Properties predicted by machine learning:

[ML-r2SCAN and r2SCAN+rVV10] Li2C6H4O8S2·2H2O in P-1: ε∞ = 2.68
[ML-r2SCAN] Al1 Ca1 Cd1 Cr3 K4 S10 in P-1: clamped-ion permittivity ε∞ computed with the r2SCAN functional = 5.27
[ML-r2SCAN] O12 Y4 Zr3 in P1: ε∞ = 4.25
[ML-HSE06] Ga3 O16 Si2 Y5 in C2/m: ε∞ = 3.45
[ML-r2SCAN] ordered BeTe0.5Se0.5 in Pna21: clamped-ion permittivity ε∞ computed with the r2SCAN functional = 6.28
[ML-HSE06] Mg26 S27 Zn1 in F-43m: ε∞ = 3.81
[ML-r2SCAN] Bi3 In4 S6 Sb1 Se6 in P-1: clamped-ion permittivity ε∞ computed with the r2SCAN functional = 10.1
[ML-HSE06] As1 Au1 Fe1 O5 in P21: ε∞ = 4.78
[ML-HSE06] La1 O3 Sm1 in P-3m1: ε∞ = 4.00
[ML-r2SCAN] RbZr2(AsO4)3 in R-3c: clamped-ion permittivity ε∞ computed with the r2SCAN functional = 3.00
[ML-r2SCAN] Li8 Mo1 O28 W7 in P212121: clamped-ion permittivity ε∞ computed with the r2SCAN functional = 3.40
[ML-HSE06] C17H22O5S in P1: ε∞ = 2.57
[ML-r2SCAN] Cs1 Hg1 Np1 Te3 in Cmcm: clamped-ion permittivity ε∞ computed with the r2SCAN functional = 7.51
[ML-r2SCAN] Ca3La(CN2)2F5 in Cm: ε∞ = 3.05
[ML-r2SCAN] K4 La3 Np1 S8 in R-3m: clamped-ion permittivity ε∞ computed with the r2SCAN functional = 4.75
[ML-r2SCAN] KZn3Si3As7 in Cmm2: ε∞ = 10.8
[ML-r2SCAN+U and HSE06] As6 Hf4 Ni1 O24 in R-3: ε∞ = 3.00
[ML-r2SCAN] Cd2 Co3 Cu3 Te8 in P-43m: ε∞ = 13.2
[ML-r2SCAN] In1 N21 O1 P12 Sr1 in P21/m: clamped-ion permittivity ε∞ computed with the r2SCAN functional = 4.23
[ML-HSE06] Ni1 O6 W1 Zn2 in P21/c: ε∞ = 4.88
[ML-r2SCAN] Pb1 Sr4 Te5 in R-3m: ε∞ = 6.72
[ML-HSE06] F15 K1 Li2 Ti3 in Cmc21: ε∞ = 2.19
[ML-HSE06] CsBaNbSe4 in P21/m: ε∞ = 4.63
[ML-r2SCAN] LaAlO3 (lanthanum aluminate) in Pnma: ε∞ = 4.33
[ML-HSE06] KNaCaMgAl2F12 in P-1: ε∞ = 1.92
[ML-HSE06, on the structure from r2SCAN+U] La5V2O12 in C2: ε∞ = 4.32
[ML-HSE06] Ca10 O24 P6 Se1 in P-3: ε∞ = 2.90
[ML-r2SCANh] PbAl2O4 (lead aluminate) in Pnma: ε∞ = 4.50
[ML-HSE06] Ba1 Bi1 Ca1 O6 Pr1 in P-1: ε∞ = 4.07
[ML-r2SCANh] Ac1 Ba1 Ga1 O6 Pt1 in F-43m: ε∞ = 5.25
[ML-HSE06] Ba1 O4 V1 in P2/c: ε∞ = 3.37
[ML-r2SCAN] Cu2 O1 S3 Si1 Zn1 in P1: clamped-ion permittivity ε∞ computed with the r2SCAN functional = 6.14